Task: estimate the ML-r²SCAN result for LiYSiO4 in Pnma, orthorhombic.
Answer: distance to the next conduction band 0.5 eV

Task: estimate the ML-r²SCAN result for BaMnClF7 in P-1, triclinic.
Answer: electron Frohlich coupling 13

Q: What does ML-r²SCAN give for TaNb12Pd3 in Pmmm, orthorhombic?
A: The daylight through a 10 nm film is 13 %.

Task: estimate the ML-r2SCAN+rVV10 result for Mg2Ga2PN5 in Pna21.
Answer: elastic constant (C13) 97 GPa

Q: What does ML-r2SCAN+rVV10 give for Fr2Rb18La2Te13 in P4_2/m, tetragonal?
A: The elastic constant (C13) is 9 GPa.

Q: What does ML-r2SCAN+U give for Ba2Al3O8 in P-1, triclinic (at 300 K)?
A: The lattice thermal conductivity (c) is 2.7 W/(m K).

Task: estimate the ML-r²SCAN result for NAl4B7 in P-3m1, trigonal.
Answer: Young's modulus 308 GPa

Task: estimate the ML-r²SCAN result for Zr2P in I4/mmm, tetragonal.
Answer: plasmonic quality −ε1/ε2 at 633 nm 0.2

Q: What does ML-r2SCAN shifted to the HSE06 gap give for MgZn2MoO6 in C2/c, monoclinic?
A: The refractive index at 589 nm is 2.2.

Q: What does ML-r2SCAN+rVV10 give for the KCdAs (11-20) surface in P6_3/mmc, hexagonal?
A: The tensile surface stress averaged over directions is 0.0 N/m.

Task: estimate the ML-r2SCAN+U result for Co3Nb(SO4)4 in Pm.
Answer: estimated least direct gap slope with log volume 0.9 eV

Q: What does ML-r2SCAN+U shifted to the HSE06 gap give for Bi4Te9P6S9 in P-4m2?
A: The birefringence at long wavelengths is 0.3.

Task: estimate the ML-r²SCAN result for LaCoAl4 in Cmcm, orthorhombic.
Answer: lowest plasma frequency 2.4 eV

Q: What does ML-r²SCAN give for Cu6InGa in Pmm2?
A: The interband ε2 (3 eV) is 10.

Task: estimate the ML-r²SCAN result for Y2Ir4Cu2B in I4/mmm.
Answer: universal anisotropy index 0.6

Task: estimate the ML-HSE06 result for SiGaPN4 in R3.
Answer: estimated least direct gap 5.4 eV